1. Y6Au5 in Immm, (1 2 3) facet: ML-r2SCAN meta-GGA work function φ 3.2 eV
2. NaPaS3 in R-3: ML-r²SCAN+rVV10 ΔEf -1.7 eV per atom
3. solid solution of sodium in silver at a temperature of 600 K: ML-r2SCAN meta-GGA free energy of solute segregation to grain boundaries -0.3 eV
4. interface of β-Ga2O3 with β-Al1.25In0.5Ga0.25O3, (001) orientation, at the in-plane lattice constant of β-Al0.5Ga1.5O3: an ML model of a dielectric-dependent hybrid+SOC (remark: this method failed a lab check) VBO (β-Ga2O3 relative to β-Al1.25In0.5Ga0.25O3) 0.0 eV
5. In0.625Al0.25Ga0.125As/In0.1875Ga0.8125Sb on InP(001): ML-HSE06+SOC (remark: this method failed a lab check) VBO (In0.625Al0.25Ga0.125As relative to In0.1875Ga0.8125Sb) -1.0 eV
6. film of 413 MAX phase AlTi4N3(0001) on tetragonal tristrontium silicate (110): ML-r²SCAN+rVV10 with HSE06 band edges (remark: this method failed a lab check) n-type barrier height 2.4 eV
7. LiY12InS6 in Imm2: ML-r²SCAN+rVV10 predicted band-gap energy 0.0 eV
8. β-Al1.5In0.5O3/β-Al0.5Ga1.5O3 on β-Al1.5Ga0.5O3(−201): an ML model of a dielectric-dependent hybrid+SOC (remark: this method failed a lab check) CBO (β-Al0.5Ga1.5O3 relative to β-Al1.5In0.5O3) -0.5 eV
9. Ga2SiS5 in I222, (010) surface, from the bulk band edges: ML-HSE06 hybrid DFT VBM depth below vacuum 7.0 eV
10. 1L-Bi2Se3/gold(111) interface: ML-r²SCAN+rVV10 unrelaxed work of adhesion 0.6 J/m^2
11. FrCa2Ta3O10 in P4/mmm: ML-r2SCAN meta-GGA electron effective mass m* 0.5 m0
12. PdBrF in P63mc, (10-11) facet: ML-r²SCAN+rVV10 VBM depth below vacuum 6.4 eV